Output of a DFT surrogate for possibly hypothetical materials (not calculations).

When a cubic YNiBi(100)/hexagonal molybdenum diselenide (0001) junction is calculated with ML-r2SCAN+rVV10 (remark: this method failed a lab check), the work per unit area to separate the interface into two free surfaces is 0.81 J/m².
When a body-centered tetragonal indium(110)/tetragonal tungsten disilicide (110) junction is calculated with ML-r2SCAN+rVV10 (remark: this method failed a lab check), the work per unit area to separate the interface into two free surfaces is 1.89 J/m².
We ran ML-r2SCAN+rVV10 on a foordite tin niobate (100)/monoclinic tantalum oxynitride (100) junction (remark: this method failed a lab check) and found that its work per unit area to separate the interface into two free surfaces is 0.59 J/m².
When a tetragonal Ba$_{4}$As$_{2}$O(101)/hexagonal yttrium diboride (11-20) junction, fit 3 is calculated with ML-r2SCAN+rVV10 (remark: this method failed a lab check), the work per unit area to separate the interface into two free surfaces is 1.31 J/m².
We ran ML-r2SCAN+rVV10 on an orthorhombic germanium monosulfide (001)/tetragonal strontium orthotitanate (001) junction (remark: this method failed a lab check) and found that its work per unit area to separate the interface into two free surfaces is 0.65 J/m².
When R-3m CuCrO2(1-102) on Imma MgB7(001) is calculated with ML-r2SCAN+rVV10 (remark: this method failed a lab check), the work per unit area to separate the interface into two free surfaces is 2.13 J/m².
We ran ML-r2SCAN+rVV10 on an orthorhombic Na$_{2}$PtO$_{2}$(011)/trigonal hafnium disulfide (0001) junction (remark: this method failed a lab check) and found that its work per unit area to separate the interface into two free surfaces is 0.58 J/m².
We ran ML-r2SCAN+rVV10 on a hexagonal beryllium(10-10)/L12 NbIr$_{3}$(111) junction (remark: this method failed a lab check) and found that its work per unit area to separate the interface into two free surfaces is 4.77 J/m².
When a hexagonal ScAl$_{3}$C$_{3}$(0001)/tetragonal bismuth oxyselenide (112) junction is calculated with ML-r2SCAN+rVV10 (remark: this method failed a lab check), the work per unit area to separate the interface into two free surfaces is 2.13 J/m².
We ran ML-r2SCAN+rVV10 on a 6H silicon carbide (10-10)/cubic sodium bromide (100) junction, fit 2 (remark: this method failed a lab check) and found that its work per unit area to separate the interface into two free surfaces is 0.56 J/m².
We ran ML-r2SCAN+rVV10 on an orthorhombic barium germanate (001)/cubic strontium zirconate (110) junction (remark: this method failed a lab check) and found that its work per unit area to separate the interface into two free surfaces is 1.03 J/m².
When a cubic strontium oxide (100)/orthorhombic strontium hafnate (010) junction is calculated with ML-r2SCAN+rVV10 (remark: this method failed a lab check), the work per unit area to separate the interface into two free surfaces is 2.16 J/m².